Estimates, from a fitted model

ML-estimated volume per atom V₀ [Å³]
hexagonal Mg₃Ni (P6₃cm) 18.51
ZnFe₁₂(H₅S₁₂)₂ 17.67
HoIn2Pt 21.5
Tm₀.₄Tb₀.₆Sb 28.9
SnTe₂ 31.5
HgH4Pb6BrNO2 20.2
KGa3Se2O6F6 13.95
Ba₅Ti₂Nb₆Se₆S₁₈ 24.8
monoclinic C₃H₉BP₀.₉Sb₀.₁F₃ (P2₁/m) 10.23
BaTeSe₃ 31.1
MoNI₃ 32.8
LiNiAsO₄ 10.60
Ti2Fe2H4O9 9.27
MoCl₄ 23.9
CsInO₂ 19.82
NiC3O4N4H6 9.74
SnC2S2Te2 25.9
SrEu₀.₄Dy₁.₆CuO₅ 13.22
Ca₄GeTi₃O₁₂ 11.06
Rb4In2Au7 28.5
La₁₁Al₆Ge₄ 28.1
CoTaO4 10.87
LiGdP4O12 (C2/c) 12.33
PbH6C5O4 10.38